# Surrogate-model predictions for materials that may not exist (not simulated directly)

ML-r²SCAN with hybrid band edges predicts that amorphous Si2Dy2O7 on 4H-SiC (remark: a learned potential made the glass; this method failed a lab check; 4f levels left out) has an electron barrier of 1.6 eV. ML-DD-r²SCANH with spin-orbit coupling predicts that VO(PO4) (space group Ama2, #40) has an estimated band gap of 4.1 eV.